Machine-learning estimates for possibly hypothetical materials (not first-principles results):

ML-DFT (r2SCAN) run on ZnSO4 (Pnma) finished: vibrational free energy (100 K) = 89.2 meV/atom
ML-r2SCAN+rVV10 run on Ac2CBr2 (No. 166) finished: vibrational free energy (100 K) = 19.2 meV/atom